Machine-learning estimates, not calculations

When cubic MgCu2(110) grown on tetragonal zinc cyanamide (110) is calculated with ML-estimated r²SCAN+rVV10 (remark: this method failed a lab check: work of separation), the separation work is 1.08 J m⁻².
We ran ML-estimated r²SCAN+rVV10 on monoclinic Pt3Si(10-1) grown on tetragonal SrTiN2(001) (remark: this method failed a lab check: work of separation) and found that its separation work is 1.9 J m⁻².